Formula & Symmetry & Method & Estimated electronic band gap [eV] \\
\hline
Ag$_{2}$Al$_{2}$SeTe$_{3}$ & C2, No. 5 & ML-GW (G0W0 from r²SCAN) & 2.28 \\
VMoO5(OH) & P-1 & ML-HSE06 & 3.58 \\
FrCr$_{5}$Se$_{8}$ & C2/m, No. 12 & ML-HSE06 & 0.93 \\
CuAuCrO$_{5}$ & Cmmm, No. 65 & ML-HSE06 & 0.98 \\
InAlSe$_{2}$ & Pmn2$_{1}$, No. 31 & ML-HSE06 & 1.51 \\
NaCuSnInTe$_{3}$ & P6$_{3}$mc, No. 186 & ML-HSEsol & 0.05 \\
Sr$_{2}$Ca$_{7}$N$_{6}$ & Cm, No. 8 & ML-HSE06 & 2.00 \\
Cd$_{2}$BiBr & Pna2$_{1}$, No. 33 & ML-HSE06 & 0.92 \\
LuO(OH) (lutetium oxide hydroxide) & P2$_{1}$/m, No. 11 & ML-G0W0 with spin-orbit coupling & 6.34 \\
Fr$_{2}$TaAg$_{3}$SnTe$_{6}$ & I4$_{1}$/a, No. 88 & ML-HSE06 & 1.77 \\
YAsO4 & P-1 & ML-HSE06 & 5.82 \\
Cs2HgCl4 & P21212 & ML-HSE06 & 4.06 \\
Ti$_{3}$S$_{4}$F & P6$_{3}$/mmc, No. 194 & ML-HSE06 & 0.00 \\
SrPt(BO$_{3}$)$_{2}$ & R$\bar{3}$, No. 148 & ML-HSE06 & 4.00 \\
Ba$_{2}$MnIn$_{3}$Bi$_{4}$ & P2/m, No. 10 & ML-HSE06 & 0.00 \\
Ce$_2$CuPS$_2$ & R3m, No. 160 & ML-HSE06 & 1.04 \\
Sr$_{2}$CrO$_{4}$Br & Pbcm, No. 57 & ML-HSE06 & 2.49 \\
Pt2GaSe5F & P21/m & ML-HSE06 & 0.99 \\
CsGdMnO$_{3}$ & Cmcm, No. 63 & ML-HSE06 & 3.07 \\
Hf$_{2}$TaTe$_{6}$ & C2/m, No. 12 & ML-HSE06 & 0.00 \\
KRbSc2O4 & P4/nmm & ML-HSE06 & 4.94 \\
Rb$_{2}$CrH$_{2}$La$_{8}$ & P2$_{1}$/c, No. 14 & ML-HSE06 & 0.00 \\
Ca$_{5}$ZnO$_{6}$ & C2/m, No. 12 & ML-HSE06 & 5.16 \\
RaCu$_{2}$ThS$_{4}$ & Cm, No. 8 & ML-GW (G0W0 from r²SCAN) & 2.03 \\
MgGa$_{2}$C$_{2}$ & P$\bar{3}$m1, No. 164 & ML-HSE06 & 1.75 \\
LiAlSiS4 & C2221 & ML-HSE06 & 4.19 \\
Pt2RhSi & Cmcm & ML-HSE06 & 0.00 \\
LiZn$_{2}$InS$_{4}$ & Pnma, No. 62 & ML-HSE06 & 3.20 \\
Li$_{4}$Sc$_{3}$PuSe$_{8}$ & R$\bar{3}$m, No. 166 & ML-HSE06 & 1.80 \\
TlLuGeS$_{3}$ & P2$_{1}$/m, No. 11 & ML-HSE06 & 1.48 \\
LiAlGe$_{2}$Si$_{5}$As$_{2}$ & P3m1, No. 156 & ML-HSE06 & 0.72 \\
Zr$_{3}$Co$_{3}$Ga & Cmcm, No. 63 & ML-HSE06 & 0.00 \\